Estimated by a model fitted to DFT

Compound & Method & Work of separation [J/m²] \\
\hline
413 MAX phase AlTi4N3(0001) on top of hexagonal NdGa2(10-11) & estimated r2SCAN+rVV10 & 3.28 \\